According to ML-HSE06 + spin-orbit coupling, Si1−xGex (x = 0.1875)/Si0.5Ge0.4375Sn0.0625, (001) orientation, at the in-plane lattice constant of Si0.75Ge0.25 (remark: this method failed a lab check) has an Ec(Si0.5Ge0.4375Sn0.0625) - Ec(Si0.8125Ge0.1875) of 0.14 eV.